Quick answer: Nd2Mn2O7 (Fd-3m) has a room-temperature ML-estimated static dielectric constant of 15.9.